Surrogate-model predictions

At the estimated r2SCAN+rVV10 level, face-centered cubic Rh(111) with an orthorhombic Ag3Sn(100) overlayer shows an interfacial work of separation of 3.01 J m⁻².

According to estimated r2SCAN+rVV10, monoclinic HfO2(10-1) with a hexagonal WN(0001) overlayer (remark: this method failed a lab check: work of separation) has an interfacial work of separation of 2.29 J m⁻².

According to estimated r2SCAN+rVV10, fcc Cu(100) with a trigonal Sb2Te(0001) overlayer has an interfacial work of separation of 1.38 J m⁻².

At the estimated r2SCAN+rVV10 level, Pm-3m VTc(100) on Cmcm Zr3AlN(021) shows an interfacial work of separation of 5.21 J m⁻².

According to estimated r2SCAN+rVV10, F-43m HfPdSn(110) on I-42d CuInSe2(101) has an interfacial work of separation of 1.74 J m⁻².

According to estimated r2SCAN+rVV10, tetragonal Zr2Ni(110) with a L12 TmIn3(110) overlayer has an interfacial work of separation of 3.01 J m⁻².

According to estimated r2SCAN+rVV10, face-centered cubic Pt(100) with a hexagonal WN(0001) overlayer has an interfacial work of separation of 6.33 J m⁻².

At the estimated r2SCAN+rVV10 level, trigonal MgI2(0001) with a cubic Rb2O(111) overlayer shows an interfacial work of separation of 0.22 J m⁻².

According to estimated r2SCAN+rVV10, rhombohedral NiCl2(0001) with a tetragonal Tb2O2Te(101) overlayer has an interfacial work of separation of 0.52 J m⁻².

At the estimated r2SCAN+rVV10 level, cubic TiIr3(110) with a hexagonal Ti2InN(0001) overlayer shows an interfacial work of separation of 6.15 J m⁻².

According to estimated r2SCAN+rVV10, Immm Nb3B4(001) on Fm-3m TiC(100) has an interfacial work of separation of 3.5 J m⁻².

At the estimated r2SCAN+rVV10 level, cubic LaN(100) with a cubic AlP(100) overlayer shows an interfacial work of separation of 2.12 J m⁻².

According to estimated r2SCAN+rVV10, cubic CsAu(100) with a bcc Cr(110) overlayer (remark: this method failed a lab check: work of separation) has an interfacial work of separation of 1.47 J m⁻².

According to estimated r2SCAN+rVV10, rhombohedral RbTbSe2(10-14) with a monoclinic Pt3Si(110) overlayer (remark: this method failed a lab check: work of separation) has an interfacial work of separation of 1.07 J m⁻².

According to estimated r2SCAN+rVV10, PbFCl-type LaSF(001) with a cubic Ca(100) overlayer (remark: this method failed a lab check: work of separation) has an interfacial work of separation of 1.13 J m⁻².

At the estimated r2SCAN+rVV10 level, cubic MgSe2(100) with an α-Al(100) overlayer (remark: this method failed a lab check: work of separation) shows an interfacial work of separation of 1.48 J m⁻².